La2MgPd3Ge4 (P-4m2) by ML-r2SCAN => reflectivity at 550 nm 46 %
tetragonal Mg4 Ta1 Zn3 (I$\bar{4}$m2) by ML-r2SCAN => electronic DOS at the Fermi energy 0.38 per eV per atom